Estimated by a model fitted to DFT

film of V$_3$Sb (110) [Pm$\bar{3}$n] on LaSn$_3$ (110) [Pm$\bar{3}$m] by ML-r²SCAN+rVV10 -> work of separation 3.72 J/m²
film of NbRh$_3$ (111) [Pm$\bar{3}$m] on PdTe$_2$ (0001) [P$\bar{3}$m1] by ML-r²SCAN+rVV10 -> work of separation 2.41 J/m²